Machine-learning estimates, not calculations

{"formula": "P63mc MgTe(10-10)/R-3c ScBO3(10-14) junction", "xc": "estimated r2SCAN+rVV10", "interface separation energy [J/m^2]": 0.95}
{"formula": "P63/mcm Ti5Si3(10-11)/Cmcm YSi(010) junction", "xc": "estimated r2SCAN+rVV10", "interface separation energy [J/m^2]": 2.56}
{"formula": "P42/mnm ZnF2(101)/Fm-3m LiI(110) junction", "xc": "estimated r2SCAN+rVV10", "interface separation energy [J/m^2]": 0.67}
{"formula": "Pm-3m Cu3Au(110)/Fm-3m Al(110) junction", "xc": "estimated r2SCAN+rVV10", "interface separation energy [J/m^2]": 2.7}
{"formula": "Fm-3m Ag(110)/P-6m2 WC(11-20) junction", "xc": "estimated r2SCAN+rVV10", "interface separation energy [J/m^2]": 2.35}
{"formula": "Pnma Cr3C2(100)/P63/mmc MnAs(10-10) junction", "xc": "estimated r2SCAN+rVV10", "interface separation energy [J/m^2]": 2.8}
{"formula": "Fm-3m Au(110)/I4/mcm W2B(211) junction", "xc": "estimated r2SCAN+rVV10", "interface separation energy [J/m^2]": 3.27}
{"formula": "P63/mcm Y5Ge3(0001)/Cmcm YSi(010) junction", "xc": "estimated r2SCAN+rVV10", "interface separation energy [J/m^2]": 1.85}
{"formula": "I41/amd Sn(101) on Pm-3m HoTl(111)", "xc": "estimated r2SCAN+rVV10", "interface separation energy [J/m^2]": 1.91}
{"formula": "Pb-terminated PbTiO3(100) (tetragonal perovskite structure)–Ag(001) interface", "xc": "estimated r2SCAN+rVV10", "remark": "this method failed a lab check: a work of adhesion's change between two substrates", "work of interfacial separation per unit area [J/m^2]": 0.69}
{"formula": "P63/mmc Ta2GaC(0001)/Pm-3n Nb3Au(100) junction", "xc": "estimated r2SCAN+rVV10", "interface separation energy [J/m^2]": 4.99}
{"formula": "C2/m TaSb2(20-1)/F-43m AlSb(110) junction", "xc": "estimated r2SCAN+rVV10", "remark": "this method failed a lab check: work of separation", "interface separation energy [J/m^2]": 0.79}
{"formula": "Pmc21 AlGaN2(100) [wurtzite (11-20)]/R-3m RbLuS2(0001) junction", "xc": "estimated r2SCAN+rVV10", "interface separation energy [J/m^2]": 0.33}
{"formula": "Fd-3m LiGa(111)/Fm-3m La(111) junction", "xc": "estimated r2SCAN+rVV10", "interface separation energy [J/m^2]": 1.47}
{"formula": "Cmcm Ta3N5(001) on R-3 ZnSnF6(01-12)", "xc": "estimated r2SCAN+rVV10", "interface separation energy [J/m^2]": 0.98}
{"formula": "Fm-3m HfN(100)/R-3c TeO3(10-11) junction", "xc": "estimated r2SCAN+rVV10", "remark": "this method failed a lab check: work of separation", "interface separation energy [J/m^2]": 6.27}
{"formula": "Sr(001) on Al-ended Nb2AlC(0001) (211 MAX structure)", "xc": "estimated r2SCAN+rVV10", "remark": "this method has passed no lab check, and failed one on pairs that react", "work of interfacial separation per unit area [J/m^2]": 1.55}
{"formula": "I4/mmm VNi3(112)/Fm-3m PbS(111) junction", "xc": "estimated r2SCAN+rVV10", "remark": "this method failed a lab check: work of separation", "interface separation energy [J/m^2]": 1.1}
{"formula": "Cu(111) on BaWO4(001) (scheelite structure)", "xc": "estimated r2SCAN+rVV10", "remark": "this method failed a lab check: a work of adhesion's change between two substrates", "work of interfacial separation per unit area [J/m^2]": 0.58}
{"formula": "I4/mmm Pt2Si(100)/P63/mmc PdTe(10-11) junction", "xc": "estimated r2SCAN+rVV10", "interface separation energy [J/m^2]": 2.05}
{"formula": "Cmcm HfSi2(010) on P63/mmc Mg(0001)", "xc": "estimated r2SCAN+rVV10", "interface separation energy [J/m^2]": 1.98}
{"formula": "Pm-3m Pd3Sn(110) on Pnma SrRuO3(010)", "xc": "estimated r2SCAN+rVV10", "interface separation energy [J/m^2]": 2.13}
{"formula": "P63/mmc TiSe(10-10)/Fm-3m ZrN(100) junction", "xc": "estimated r2SCAN+rVV10", "interface separation energy [J/m^2]": 0.93}
{"formula": "Pm-3m TiIr3(100)/Pnma Mg2SiO4(101) junction", "xc": "estimated r2SCAN+rVV10", "remark": "this method failed a lab check: work of separation", "interface separation energy [J/m^2]": 1.91}